crystal & space group & system & functional & surface energy per unit area [J m-2] \\
\hline
FeSi$_5$(110) & I4/mcm, No. 140 & - & ML-DFT-r2SCAN & 1.26 \\
GaFe$_3$(110) & P4/mmm, No. 123 & - & ML-DFT-r2SCAN & 1.98 \\
Ni$_{18}$Re$_2$Al$_5$Ta$_5$Zr$_7$(0001) & P$\bar{3}$m1, No. 164 & - & ML-DFT-r2SCAN & 2.08 \\
Ir$_{17}$YLa$_{27}$(101) & P1, No. 1 & - & ML-DFT-r2SCAN & 0.76 \\
IrNbGa(001) & Pnma, No. 62 & - & ML-DFT (LDA) & 2.37 \\
GaBi$_{25}$O$_{39}$($\bar{4}$11) & P1, No. 1 & - & ML-DFT-r2SCAN & 0.46 \\
PuBeSiMoO$_8$(112) & P$\bar{1}$, No. 2 & - & ML-DFT-r2SCAN & 0.66 \\
TiGaSe$_2$(11$\bar{2}$0) & P3m1, No. 156 & - & ML-r2SCAN+rVV10 & 0.49 \\
Al$_2$Ga$_2$CuLi$_3$Ge$_8$N$_{16}$(12$\bar{1}$) & Pm, No. 6 & - & ML-DFT-r2SCAN & 1.78 \\
Al$_4$Pt$_5$Si$_2$(0001) & P$\bar{3}$m1, No. 164 & - & ML-DFT-r2SCAN & 0.93 \\
β′-RuTa(100) & - & - & ML-DFT-r2SCAN & 2.65 \\
Bi2Se2S & R3m & (11-20) surface & ML-r2SCAN+rVV10 & 0.60 \\
HfGeS$_4$(100) & C2/m, No. 12 & - & ML-DFT-r2SCAN & 0.07 \\
PbBaTeO$_6$(10$\bar{1}$1) & P312, No. 149 & - & ML-DFT-r2SCAN & 0.78 \\
As$_2$S(211) & Ia$\bar{3}$d, No. 230 & - & ML-r2SCAN+rVV10 & 0.18 \\
Y3Au3In2 & Cmcm & (001) surface & ML-DFT-r2SCAN & 1.11 \\